Machine-learning estimates, not calculations

Ag(100) on Ca3WO6(001) | surrogate r2SCAN+rVV10 (remark: this method failed a lab check: work of separation) | work of separation 0.93 J/m²
Pb(001) on Al-terminated Nb2AlC(0001) | surrogate r2SCAN+rVV10 (remark: this method has passed no lab check, and failed one on pairs that react) | work of separation 1.52 J/m²